Estimates from a network trained on simulations for materials that may not exist (not simulated directly).

With ML-r2SCAN+rVV10, we obtain for Fm-3m Al(110) on top of Fm-3m Pd(111) a shortest nearest-neighbour distance across the interface of 2.3 Å.

Calculations on an In0.5Al0.25Ga0.25As/In0.8125Ga0.1875As0.1875P0.8125 heterostructure on a (001) In0.625Al0.375As substrate with ML-HSE06 with spin–orbit coupling yield an estimated Eg(In0.5Al0.25Ga0.25As) of 0.9 eV.

Calculations on the (011) surface of C5H9NOS [P21/c] (from the bulk band edges) with ML-HSE06 yield an electron affinity of 1.3 eV.

Calculations on Ca3RhC4 [C2/m, no. 12] with ML-r²SCAN yield an imaginary part of the dielectric constant due to interband transitions at 1 eV of 4.6.